{"compound": "La6Th2Ni6Pd6Rh3", "space_group": "P-4c2", "method": "ML-r2SCAN", "predicted band gap [eV]": 0.00}